Calculated results with some random noise added

approximate r2SCAN gives mobile interstitial Cl carrying total charge +1 in HfSiO4 (zircon-type) (remark: The lowest form's or the saddle's largest moves, in the smaller cell and then in HSE06, add up to over 0.8 Å, so HSE06's value is less sure) an activation energy for migration (along [0 0 1]) of 0.26 eV.
approximate HSE06 gives the N_O-O_N complex in Si2N2O [Cmc21] a binding energy (positive if they attract) (N_O(-1) + O_N(+1) → N_O–O_N(0)) of 0.84 eV.